These calculated values have been blurred a little, so none is exact.

Approximate HSE06 puts the binding energy (positive if they attract) (C_O(-2) + Sc_Hf(-1) → C_O–Sc_Hf(-3)) for a pair made of carbon at the oxygen position and scandium at the hafnium position in HfZrO₄ (Pc, an ordered alloy) at about -0.33 eV.
The value we adopt for the approximate r2SCAN+rVV10 work of separation of rhombohedral BaSnF₆ (112̄0)/trigonal BiPO₄ (101̄0) is about -0.3 J/m².
If approximate HSE06 is used for interstitial potassium diffusion in zinc-blende ZnTe (q = +1) (remark: The lowest form's or the saddle's largest moves, in the smaller cell and then in HSE06, add up to over 0.8 Å, so HSE06's value is less sure), the resulting migration barrier (in all three dimensions) is 0.8 eV.
For Mg on Al's site next to Zn on Al's site in wurtzite AlN (P63mc), the approximate HSE06 binding energy (positive if they attract) (between neutral defects) is 0.32 eV.
Approximate r2SCAN | a pair made of rhenium at the tungsten position and a vacant sulfur site in 2H-WS₂ (remark: the donor level of Re_W is probably too deep) | binding energy (positive if they attract) (Re_W(+1) + v_S(0) → Re_W–v_S(+1)) | -0.19 eV
The approximate r2SCAN+rVV10 with HSE06 band edges value of the hole barrier from the lower sheet into the upper for a PtSTe/SnS van der Waals heterostructure (remark: this method failed a lab check: barrier for holes) is about -0.25 eV.
The approximate r2SCAN number for the top of the highest hop in which the guest moves of migration of the N_S–Va_S pair in zinc-blende ZnS (q = -1) (remark: The lowest form's or the saddle's largest moves, in the smaller cell and then in HSE06, add up to over 0.8 Å, so HSE06's value is less sure) is about 3.60 eV.
The approximate r2SCAN number for the migration barrier (in all three dimensions) of migration of the Ag_Ru–Va_Ru pair in hcp Ru is 2.4 eV.
For H in Ta at 500 K, the free energy of segregation to grain boundaries at the approximate r2SCAN level of theory is -0.20 eV.
Evaluating the electron barrier from the first layer into the second for Sr0.5Pb0.5SnO3/BaZr0.5Ti0.5O3 on BaZr0.5Ti0.5O3(001) (remark: this method failed a lab check: barrier for electrons) with approximate dielectric-dependent hybrid with spin–orbit coupling gives 0.5 eV.
For reference, the approximate r2SCAN migration barrier (in all three dimensions) for migration of the N_O–Va_O pair in corundum Al₂O₃ (q = -1) (remark: At the highest saddle the closed shell isn't the lowest electronic state) is 5.30 eV.
